crystal & space group & system & theory & ionization potential [eV] \\
\hline
Gd3In5O12 & P-3m1 & (0001) surface, from the bulk band edges & ML-HSE06 & 6.99 \\